# Output of a DFT surrogate for real and hypothetical materials (not first-principles results)

We ran ML-r2SCAN on Hf5Ti3Sn4Te in R-3 and found that its interband ε2 (1.5 eV) is 23.6.
We ran ML-r2SCAN on Ti4V3Sn2HgN3 in P-3m1 and found that its interband ε2 (1.5 eV) is 27.4.
When AgNa3 in No. 59 is calculated with ML-r2SCAN, the interband ε2 (1.5 eV) is 6.08.
When Ni3CoGa3Zr6Ca6 in No. 86 is calculated with ML-r2SCAN, the interband ε2 (1.5 eV) is 22.2.
When Ni2ZrSi2 in No. 139 is calculated with ML-r2SCAN, the interband ε2 (1.5 eV) is 14.8.
We ran ML-r²SCAN+rVV10 on Ba5La3O8 in R-3m and found that its interband ε2 (1.5 eV) is 0.66.
When RhPt2In5Al3Ti16 in No. 10 is calculated with ML-r2SCAN, the interband ε2 (1.5 eV) is 29.6.
We ran ML-r2SCAN on Zn2Rh3Ca in No. 191 and found that its interband ε2 (1.5 eV) is 28.9.
We ran ML-r2SCAN on Zr2V3Si4Pd9Au3 in No. 139 and found that its interband ε2 (1.5 eV) is 28.1.
When Zn4Cu3Ni in No. 123 is calculated with ML-r2SCAN, the interband ε2 (1.5 eV) is 6.2.
When Ga5Ni2Sc4 in No. 10 is calculated with ML-r2SCAN, the interband ε2 (1.5 eV) is 21.8.
We ran ML-r2SCAN on IrRu3Hf2 in No. 123 and found that its interband ε2 (1.5 eV) is 30.3.
When Ca2CuNiN2 in P42/mnm is calculated with ML-r2SCAN, the interband ε2 (1.5 eV) is 4.61.
When Ni3ZrSc2 in No. 65 is calculated with ML-r2SCAN, the interband ε2 (1.5 eV) is 9.3.
We ran ML-r2SCAN on Fe2In4Al2MgY3 in No. 6 and found that its interband ε2 (1.5 eV) is 28.2.
When ZnPtCoCa2 in No. 123 is calculated with ML-r2SCAN, the interband ε2 (1.5 eV) is 20.1.
When Ag10Pd2Zn in No. 69 is calculated with ML-r2SCAN, the interband ε2 (1.5 eV) is 5.00.
When Ag2Mg5Y in No. 71 is calculated with ML-r2SCAN, the interband ε2 (1.5 eV) is 20.1.
We ran ML-r2SCAN on Al3FeY8 in No. 194 and found that its interband ε2 (1.5 eV) is 22.9.
We ran ML-r2SCAN on Al2Rh7Y3 in No. 65 and found that its interband ε2 (1.5 eV) is 30.0.
We ran ML-r2SCAN on TaZrB4 in No. 191 and found that its interband ε2 (1.5 eV) is 18.3.
We ran ML-r2SCAN on FeErSe in No. 62 and found that its interband ε2 (1.5 eV) is 15.9.
When IrNb2 in No. 140 is calculated with ML-r2SCAN, the interband ε2 (1.5 eV) is 37.1.
When ZnZr3 in No. 221 is calculated with ML-r2SCAN, the interband ε2 (1.5 eV) is 33.5.
When Pt4MoV in No. 47 is calculated with ML-r2SCAN, the interband ε2 (1.5 eV) is 41.8.
We ran ML-r2SCAN on SrAg6Cu6 in Immm and found that its interband ε2 (1.5 eV) is 12.1.
When Ga2Pt2IrNiTi2 in No. 115 is calculated with ML-r2SCAN, the interband ε2 (1.5 eV) is 20.4.
When NiAgZn4 in C2/m is calculated with ML-r2SCAN, the interband ε2 (1.5 eV) is 13.1.
When SrLa7Zn16Si3Pt21 in No. 6 is calculated with ML-r2SCAN, the interband ε2 (1.5 eV) is 24.0.
When Pt2RhMg3Sc3 in No. 189 is calculated with ML-r2SCAN, the interband ε2 (1.5 eV) is 22.3.
When RhW2Ti2 in No. 139 is calculated with ML-r2SCAN, the interband ε2 (1.5 eV) is 39.6.
When Ni2MnLa in No. 166 is calculated with ML-r2SCAN, the interband ε2 (1.5 eV) is 25.9.